Estimates, from a fitted model

Columns: ML-estimated shear modulus [gigapascals]; ML-estimated Young's modulus [GPa]; ML-estimated bulk modulus B [GPa]; ML-estimated Debye θ [K]
Mg2Si0.7663Ge0.0237Sn0.2Sb0.01: 44.0 99 52 504
GdHO2: 47.0 120 104 371
Ce₅Pr₂Ga₃: 21.6 56 42.7 171
Cr₀.₇₃Fe₀.₂₇: 109 280 202 559
Ni₃Pb₄: 28.7 80 77 185
Zr0.4Ti0.6C0.99: 177 424 229 802
CaZn3CdSe5: 20.0 54 54 228
GePt₂O₄: 74 194 231 374